{"formula": "HfO2(210) (polar orthorhombic hafnia structure)–Zn(0001) interface", "xc": "ML-r2SCAN+rVV10 with HSE06 band edges", "electron barrier [eV]": 2.35}